Approximate values: calculated results with some random noise added.

Modelling monolayer In2Se3-oct stacked on monolayer MoTe$_2$ (remark: unreliable, as it has next to no gap; this method failed a lab check: barrier for holes) with approximate r2SCAN+rVV10 with HSE06 band edges, one finds that the hole barrier from the lower sheet into the upper is about 1.25 eV.
The approximate r2SCAN+rVV10 with HSE06 band edges result for the hole barrier from the lower sheet into the upper of monolayer GaSe stacked on monolayer Bi$_2$Te$_2$S (remark: this method failed a lab check: barrier for holes) is 1.23 eV.
Note that the approximate r2SCAN+rVV10 with HSE06 band edges hole barrier from the lower sheet into the upper for monolayer HfSeS stacked on monolayer WSeS (remark: this method failed a lab check: barrier for holes) is 0.67 eV.
In this work, the hole barrier from the lower sheet into the upper for monolayer BiClTe stacked on monolayer WSi$_2$N$_4$ (remark: this method failed a lab check: barrier for holes) at the approximate r2SCAN+rVV10 with HSE06 band edges level is 0.63 eV.
According to approximate r2SCAN+rVV10 with HSE06 band edges, the hole barrier from the lower sheet into the upper for monolayer GaSe stacked on monolayer MoSeS (remark: this method failed a lab check: barrier for holes) equals -0.27 eV.
Checked the approximate r2SCAN+rVV10 with HSE06 band edges hole barrier from the lower sheet into the upper for monolayer phosphorene stacked on monolayer TiNBr (remark: unreliable, as it has next to no gap; this method failed a lab check: barrier for holes) and got -0.69 eV.
With approximate r2SCAN+rVV10 with HSE06 band edges, the hole barrier from the lower sheet into the upper for monolayer HfS$_2$ stacked on monolayer WSTe (remark: unreliable, as it has next to no gap; this method failed a lab check: barrier for holes) is about 2.08 eV.
Method: approximate r2SCAN+rVV10 with HSE06 band edges; property: hole barrier from the lower sheet into the upper; structure: In2Se3-oct on GeSe (remark: unreliable, as it has next to no gap; this method failed a lab check: barrier for holes); value: 1.92 eV.
Approximate r2SCAN+rVV10 with HSE06 band edges | monolayer Mo$_x$W$_{1-x}$Te$_2$ (x = 0.5) stacked on monolayer BiTeI (remark: unreliable, as it has next to no gap; this method failed a lab check: barrier for holes) | hole barrier from the lower sheet into the upper | about -1.20 eV
The approximate r2SCAN+rVV10 with HSE06 band edges prediction for the hole barrier from the lower sheet into the upper of monolayer arsenene stacked on monolayer In2Se3-oct (remark: this method failed a lab check: barrier for holes) is about -0.99 eV.
For reference, the approximate r2SCAN+rVV10 with HSE06 band edges hole barrier from the lower sheet into the upper for monolayer CF stacked on monolayer MoTe$_2$ (remark: this method failed a lab check: barrier for holes) is 3.58 eV.
For the hole barrier from the lower sheet into the upper of monolayer MoS$_2$ stacked on monolayer Cu$_2$WS$_4$ (remark: this method failed a lab check: barrier for holes), approximate r2SCAN+rVV10 with HSE06 band edges yields about -0.33 eV.
Turning to monolayer WS$_2$ stacked on monolayer PdSe$_2$ (remark: this method failed a lab check: barrier for holes), the approximate r2SCAN+rVV10 with HSE06 band edges hole barrier from the lower sheet into the upper amounts to -0.5 eV.
If you need the hole barrier from the lower sheet into the upper for MoSSe on WTeSe (remark: this method failed a lab check: barrier for holes), approximate r2SCAN+rVV10 with HSE06 band edges gives about 0.54 eV.
Approximate r2SCAN+rVV10 with HSE06 band edges hole barrier from the lower sheet into the upper for monolayer MoTe$_2$ stacked on monolayer PtSeS (remark: this method failed a lab check: barrier for holes): -1.73 eV.
